Estimates, from a fitted model

For each compound: ML-estimated formation enthalpy [eV/atom]; ML-estimated hardness [GPa]; ML-estimated highest optical phonon frequency [cm-1]; ML-estimated mean atomic volume [Å³ per atom]
CaS1.28Se0.05 is -2.1, 2.8, 371, 23.2
NiPt2Sb2Se6 is -0.37, 1.7, 236, 21.6
Mg17Sc2 is -0.06, 1.5, 303, 23.4
As2FeSe6 is -0.18, 1.3, 291, 23.8
iron(III) sulfide (Fe2S3) is -0.54, 3.0, 409, 15.86
P21/m Ti6Cl10O7 is -2.5, 2.7, 837, 19.41
LaSbS4 is -1.2, 1.9, 384, 25.0
Cl19Mn4Rb6Ta is -1.9, 0.8, 316, 27.6
TlGe3PrAg6O11 is -1.3, 3.7, 777, 14.94
As2Nd4S11 is -1.5, 2.7, 411, 22.8
MoP5 is -0.31, 9, 522, 16.27
BaIn6 is -0.30, 1.4, 149, 29.0
BrOOs is -0.66, 4.9, 679, 18.66
As0.63P0.37 is -0.02, 2.9, 386, 21.1
tetragonal Au5Ce2F21 (P41212) is -2.0, 2.1, 633, 15.74
cubic CoMn (Pm-3m) is -0.16, 4.2, 256, 11.85
CsAgSnF6 is -2.5, 1.5, 587, 17.54
LaCe2.98Ca0.02 is -0.07, 0.37, 172, 34.6
BrHoO is -3.3, 2.8, 517, 19.86
O11Rb6Si2Sn2 is -2.3, 3.6, 976, 17.27
ScBr3 is -2.0, 0.9, 283, 30.5
GeLi2 is -0.35, 3.0, 430, 15.51
BrF2KO2 is -1.1, 0.8, 745, 17.35
Cmcm KClO2F2 is -1.1, 0.53, 916, 16.99